Estimates, from a fitted model

# ML-estimated index n; ML-estimated band gap [eV]; ML-estimated enthalpy of formation from the elements [eV per atom]
ScInCa<sub>3</sub>O<sub>6</sub> | 1.91 4.6 -3.13
Mn<sub>0.978</sub>Fe<sub>0.0152</sub>Au<sub>0.0008</sub>Mg<sub>0.006</sub>TiO<sub>3</sub> | 2.38 2.4 -2.83
P0.1As1.9O3 | 1.89 4.0 -1.41
Ca2VCoO6 | 2.39 1.2 -2.63
DyK5C4SN2O7 [P21/c, No. 14] | 1.63 4.3 -1.71
CaK<sub>3</sub>C<sub>2</sub>FO<sub>6</sub> | 1.52 6.5 -2.35
Ge<sub>3</sub>Fe<sub>4</sub>O<sub>12</sub> | 2.13 2.3 -1.80
CuH<sub>4</sub>Sr<sub>2</sub>I<sub>2</sub>O<sub>4</sub> | 1.85 2.7 -1.66
Sb<sub>2</sub>HgO<sub>6</sub> | 2.06 2.7 -1.37
KHgCl<sub>3</sub>H<sub>4</sub>S<sub>2</sub> | 1.77 3.7 -0.72
AgGeN | 2.84 1.6 0.17
Eu<sub>2</sub>S<sub>3</sub> | 2.77 1.7 -2.18
Co1 Dy1 Mo1 O7 Sr1 | 2.22 1.6 -2.61
sodium hexafluoroplatinate (Na<sub>2</sub>PtF<sub>6</sub>) [#164] | 1.51 3.2 -2.28
Ru<sub>0.3</sub>Ir<sub>0.7</sub>Se<sub>2</sub> | 3.99 0.61 -0.44
Zr<sub>0.9603</sub>Hf<sub>0.0097</sub>Se<sub>2</sub> | 3.68 1.1 -1.51